Crystal  Space group  Functional  Static relative permittivity
MoLaO$_4$  C2/c, No. 15  ML-r2SCAN meta-GGA  25.0
NpRhYO$_6$  P$\bar{3}$1c, No. 163  ML-r2SCAN meta-GGA  18.2
AgGd3Te4  P63mc  ML-HSEsol  16.7
Sc2SnSe4  Cmcm  ML-r2SCAN meta-GGA  59.8
HgTl$_2$S$_2$  P$\bar{1}$, No. 2  ML-r2SCAN meta-GGA  23.0
Ge4Mo3TiO12  Cc  ML-r2SCAN meta-GGA  14.9
MnCu$_5$Cl$_{12}$  C2/m, No. 12  ML-PBEsol+U  7.3
orthorhombic HgAl2SiP4  #26  ML-r2SCAN meta-GGA  11.8